Calculated results with some random noise added

- HfO2 [Pca21], C on O's site next to Si on Hf's site: approximate HSE06 (+/2+) thermodynamic transition level above the valence band edge 2.76 eV
- diamond cubic silicon, Au$_{\mathrm{Si}}$-Al$_{\mathrm{Si}}$ complex: approximate HSE06 pairing energy (isolated defects minus complex) for Al$_{\mathrm{Si}}^{-}$ + Au$_{\mathrm{Si}}^{0}$ ⇌ (Al$_{\mathrm{Si}}$-Au$_{\mathrm{Si}}$)$^{-}$ 0.87 eV
- cubic indium phosphide [F$\bar{4}$3m, #216], O$_{\mathrm{P}}$-Be$_{\mathrm{In}}$ complex: approximate HSE06 pairing energy (isolated defects minus complex) for Be$_{\mathrm{In}}^{-}$ + O$_{\mathrm{P}}^{+}$ ⇌ (Be$_{\mathrm{In}}$-O$_{\mathrm{P}}$)$^{0}$ 0.89 eV
- hexagonal gallium nitride, Mg$_{\mathrm{Ga}}$-B$_{\mathrm{Ga}}$ complex: approximate HSE06 pairing energy (isolated defects minus complex) for B$_{\mathrm{Ga}}^{0}$ + Mg$_{\mathrm{Ga}}^{0}$ ⇌ (B$_{\mathrm{Ga}}$-Mg$_{\mathrm{Ga}}$)$^{0}$ 0.45 eV
- β-gallium oxide, O$_{\mathrm{i}}$-O$_{\mathrm{i}}$ complex: approximate HSE06 (2−/0) thermodynamic transition level above the valence band edge 2.52 eV
- Al$_2$O$_3$ (alumina) [R$\bar{3}$c, #167], iron–vacancy pair moving on the aluminum sublattice, corundum, -3 charge state, unpaired electrons: 5: approximate r2SCAN (remark: 1 of the search's elastic bands or relaxations gave no result, which could hide a lower path) energy barrier for three-dimensional migration 2.76 eV
- cubic diamond (carbon), S$_{\mathrm{C}}$-N$_{\mathrm{C}}$ complex: approximate HSE06 pairing energy (isolated defects minus complex) for neutral defects 2.63 eV
- monoclinic ZrO2 [P21/c], Cl on O's site next to Sc on Zr's site: approximate HSE06 (remark: the host may rearrange around Cl_O–Sc_Zr(+4)) (2+/4+) thermodynamic transition level above the valence band edge 0.36 eV
- h-BN [P63/mmc], B on N's site next to interstitial H: approximate HSE06 pairing energy (isolated defects minus complex) for B$_{\mathrm{N}}^{0}$ + H$_{\mathrm{i}}^{-}$ ⇌ (B$_{\mathrm{N}}$-H$_{\mathrm{i}}$)$^{-}$ 2.61 eV
- α-quartz SiO2 [P3221], O vacancy: approximate HSE06 (remark: at or just beyond a band edge in HSE06) (2−/−) thermodynamic transition level above the valence band edge 7.75 eV
- bixbyite indium oxide, Zn$_{\mathrm{In}}$-Zn$_{\mathrm{In}}$ complex: approximate HSE06 (2−/0) thermodynamic transition level above the valence band edge 1.28 eV
- BeO (beryllium oxide) [P6$_3$mc, #186], interstitial sulfur (S$_{\mathrm{i}}$) diffusion, wurtzite, -2 charge state: approximate r2SCAN energy barrier for three-dimensional migration 3.68 eV
- CaF2 [Fm-3m], O on F's site: approximate HSE06 (remark: the host may rearrange around O_F(+2); the host may rearrange around O_F(+1)) (+/2+) thermodynamic transition level above the valence band edge 0.47 eV
- 4H-SiC [P63mc], Sc on Si's site next to a vacancy of C: approximate HSE06 pairing energy (isolated defects minus complex) for Sc$_{\mathrm{Si}}^{-}$ + V$_{\mathrm{C}}^{-}$ ⇌ (Sc$_{\mathrm{Si}}$-V$_{\mathrm{C}}$)$^{2-}$ 2.92 eV
- rhombohedral lanthanum aluminate [R$\bar{3}$c, #167], V$_{\mathrm{La}}$-N$_{\mathrm{O}}$ complex: approximate HSE06 (+/2+) thermodynamic transition level below the conduction band edge 3.73 eV
- β-silicon nitride, B$_{\mathrm{Si}}$-B$_{\mathrm{Si}}$ complex: approximate HSE06 (remark: the host may rearrange around B_Si–B_Si(+1); the host may rearrange around B_Si–B_Si(0)) (0/+) thermodynamic transition level above the valence band edge 0.86 eV